Estimates, from a fitted model

ML-estimated band-gap energy [electron volts]:
CaCl0.2Br1.8 6.51
AgInO1.6Se0.4 1.37
K2TaCuS4 2.93
Bi2Se1.33O1.67 0.85
SnFeCa 0.39
Cu6C6H12O24 3.56
NiBr1.9I0.1 2.68
CsHgPSe3 2.14
GeIn2Na2O6 3.69
K3PO3 5.80
HgBa2S3 2.43
CsNdZn0.1Hg0.9Se3 (space group Cmcm) 2.38
bismuth selenochloride (space group P6_3mc) 1.33
AgInTe1.9Se0.1 0.96
Na3DyRb2Te4 2.35
Cu1.222Ga5.187O0.1Se7.491 (space group P-42m) 1.65
Tl4Gd4Cs2S9 2.38
Ga0.86Sb1.14Te0.3 0.45
KCd0.75Cu0.25N3O6 2.76
Cs3Nb8.96Ta0.04Te4O32 3.33
TiNa2Te3O12 3.22
Lu0.25In0.75ClO 4.07
CsIn3Se7Zn2 2.09
AgZn1.94Hg0.06GaSe4 1.76
Cu(BrO3)2 2.82
SrCa5Te6 3.48
RbHgB3O6 3.54
BaMgSrN2 2.01
Ti2IBrN2 0.94
Sb2S0.08Se2.92 1.15
Ga2Rb2P2O9 5.99
MnAs2PbS5 1.62